Estimates, from a fitted model

For each compound: ML-estimated minimum direct gap [eV]; ML-estimated formation enthalpy [eV per atom]; ML-estimated band gap [eV]
O7Os2Pb2 0.08, -1.22, 0.18
Ge0.8Sn0.2S 1.47, -0.39, 1.45
SmAsSe 0.80, -1.61, 0.85
GaP0.99Bi0.01 2.35, -0.50, 2.20
Se5Te4 (space group #87) 1.04, -0.03, 1.03
AgSrAsO4 3.72, -1.91, 3.26
SiNi4O6 3.95, -1.78, 4.00
calcium magnesium phosphide (CaMg2P2) 2.92, -1.12, 2.15
Nd4Se3P2 (space group #15) 1.21, -1.99, 1.18
Cd3Ag2Sn2S8 (space group I-43d) 2.03, -0.53, 1.84
Nd0.08La0.92O2 5.11, -3.30, 4.30
GeBO 2.79, -1.22, 2.44
CI2O6 3.94, -0.50, 3.53
CsTe2Cl5 2.85, -1.04, 2.51
Au0.026Ge0.966Ni0.002Sn0.006 0.73, 0.05, 0.64
magnesium iron oxide (Mg0.71Fe0.29O) 3.24, -2.65, 3.22